ML-r²SCAN with HSE06 band edges gives a Ga vacancy (VGa) in GaSbS [P2$_1$/c] (under the most favorable growth conditions for the defect) (remark: further charges may be stable) a ΔH$_f$ (E$_F$ = E$_{VBM}$ + E$_g$/2) of 1.7 eV.
ML-r²SCAN+rVV10 with HSE06 band edges gives Cl on the S site (ClS) in EuTa$_2$WS$_6$ [Amm2] (under the most favorable growth conditions for the defect) (remark: further charges may be stable) a ΔH$_f$ (E$_F$ = E$_{VBM}$ + E$_g$/2) of 1.2 eV.
an ML model of the study of a defect (r²SCAN, against HSE06's band edges) gives a Na interstitial defect ($\mathrm{Na_{i}}$) in YBiO$_3$ [R3c] (remark: further charges may be stable) a formation energy of the defect with the Fermi level at mid-gap, under growth conditions that favour it of 1.8 eV.
ML-r²SCAN with HSE06 band edges gives Lu on Si's site in TiFeRuSi [F-43m] (in the growth that favours it most) (remark: further charges may be stable) a ΔH$_f$ (E$_F$ = E$_{VBM}$ + E$_g$/2) of 2.0 eV.
ML-r²SCAN+rVV10 with HSE06 band edges gives Li on the Hg site (LiHg) in BaHgSe$_2$ [Pmc2$_1$] (under the most favorable growth conditions for the defect) (remark: further charges may be stable) a ΔH$_f$ (E$_F$ = E$_{VBM}$ + E$_g$/2) of 0.3 eV.
ML-r²SCAN with HSE06 band edges predicts that interstitial Ra in Ra2TiO4 [P21/c] (in the growth that favours it most) (remark: further charges may be stable) has a ΔH$_f$ (E$_F$ = E$_{VBM}$ + E$_g$/2) of 1.3 eV.
an ML model of the study of a defect (r²SCAN+rVV10, against HSE06's band edges) predicts that O on S's site in PbTiS3 [Pnma] (remark: further charges may be stable) has a formation energy of the defect with the Fermi level at mid-gap, under growth conditions that favour it of 0.5 eV.
ML-r²SCAN with HSE06 band edges predicts that antisite Si on the C sublattice (SiC) in SiC [P6$_3$mc] (under the most favorable growth conditions for the defect) (remark: further charges may be stable) has a ΔH$_f$ (E$_F$ = E$_{VBM}$ + E$_g$/2) of 3.8 eV.
an ML model of the study of a defect (r²SCAN+rVV10, against HSE06's band edges, with one trapped carrier's self-interaction removed) gives a C interstitial defect ($\mathrm{C_{i}}$) in zinc-blende MgTe (remark: further charges may be stable) a formation energy of the defect with the Fermi level at mid-gap, under growth conditions that favour it of 5.2 eV.
an ML model of the study of a defect (r²SCAN, against HSE06's band edges, with one trapped carrier's self-interaction removed) gives Cs on the Ba site (CsBa) in BaO [Fm-3m] (remark: further charges may be stable) a formation energy of the defect with the Fermi level at mid-gap, under growth conditions that favour it of -0.2 eV.
ML-r²SCAN with HSE06 band edges predicts that Se on Zr's site in BaZrO3 [Pm-3m] (in the growth that favours it most) (remark: further charges may be stable) has a ΔH$_f$ (E$_F$ = E$_{VBM}$ + E$_g$/2) of 2.1 eV.
an ML model of the study of a defect (r²SCAN, against HSE06's band edges) gives a Mg interstitial defect ($\mathrm{Mg_{i}}$) in CuInSnSe$_4$ [I-4] (remark: further charges may be stable) a formation energy of the defect with the Fermi level at mid-gap, under growth conditions that favour it of 1.1 eV.
an ML model of the study of a defect (r²SCAN, against HSE06's band edges) predicts that a H interstitial defect ($\mathrm{H_{i}}$) in Si$_3$(BO$_3$)$_4$ [I-43d] (remark: further charges may be stable) has a formation energy of the defect with the Fermi level at mid-gap, under growth conditions that favour it of 1.9 eV.
ML-r²SCAN with HSE06 band edges predicts that La on the Pt site (LaPt) in K$_4$Ba$_3$Pt$_5$Se$_9$S$_4$ [P-1] (under the most favorable growth conditions for the defect) (remark: further charges may be stable) has a ΔH$_f$ (E$_F$ = E$_{VBM}$ + E$_g$/2) of 2.3 eV.
an ML model of the study of a defect (r²SCAN, against HSE06's band edges) gives an O interstitial defect ($\mathrm{O_{i}}$) in Zn$_2$TaN$_3$ [Cmc2$_1$] (remark: further charges may be stable) a formation energy of the defect with the Fermi level at mid-gap, under growth conditions that favour it of 3.7 eV.
ML-r²SCAN+rVV10 with HSE06 band edges predicts that Te vacancy in Y2Te3 [Fddd] (in the growth that favours it most) (remark: further charges may be stable) has a ΔH$_f$ (E$_F$ = E$_{VBM}$ + E$_g$/2) of 1.4 eV.
ML-r²SCAN with HSE06 band edges gives interstitial O ($\mathrm{O_{i}}$) in Sr$_3$(PO$_4$)$_2$ [R-3m] (under the most favorable growth conditions for the defect) (remark: further charges may be stable) a ΔH$_f$ (E$_F$ = E$_{VBM}$ + E$_g$/2) of 2.7 eV.
an ML model of the study of a defect (r²SCAN, against HSE06's band edges, with one trapped carrier's self-interaction removed) gives Eu on the Zn site (EuZn) in ZnGaPS [Pca2$_1$] (remark: further charges may be stable) a formation energy of the defect with the Fermi level at mid-gap, under growth conditions that favour it of 2.1 eV.
ML-r²SCAN with HSE06 band edges predicts that N on Se's site in Zn3GaAlSe6 [R3] (in the growth that favours it most) (remark: further charges may be stable) has a ΔH$_f$ (E$_F$ = E$_{VBM}$ + E$_g$/2) of 2.2 eV.
ML-r²SCAN with HSE06 band edges gives interstitial Li in HgP2 [Pna21] (in the growth that favours it most) (remark: further charges may be stable) a ΔH$_f$ (E$_F$ = E$_{VBM}$ + E$_g$/2) of 0.9 eV.
ML-r²SCAN with HSE06 band edges gives antisite Mo on the vanadium sublattice ($\mathrm{Mo_{V}}$) in V$_2$Mo$_2$O$_{11}$ [R-3m] (under the most favorable growth conditions for the defect) (remark: further charges may be stable) a ΔH$_f$ (E$_F$ = E$_{VBM}$ + E$_g$/2) of -1.4 eV.
ML-r²SCAN+rVV10 with HSE06 band edges gives Sn on the Zn site (SnZn) in Ag$_4$ZnP$_{12}$ [P2$_1$] (under the most favorable growth conditions for the defect) (remark: further charges may be stable) a ΔH$_f$ (E$_F$ = E$_{VBM}$ + E$_g$/2) of 0.9 eV.
an ML model of the study of a defect (r²SCAN+rVV10, against HSE06's band edges, with one trapped carrier's self-interaction removed) predicts that a H interstitial defect ($\mathrm{H_{i}}$) in Ca$_2$Sn$_3$O$_8$ [P6$_3$mc] (remark: further charges may be stable) has a formation energy of the defect with the Fermi level at mid-gap, under growth conditions that favour it of -0.3 eV.
ML-r²SCAN with HSE06 band edges predicts that a H interstitial defect ($\mathrm{H_{i}}$) in SrGeN$_2$ [Pbca] (under the most favorable growth conditions for the defect) (remark: further charges may be stable) has a ΔH$_f$ (E$_F$ = E$_{VBM}$ + E$_g$/2) of 1.0 eV.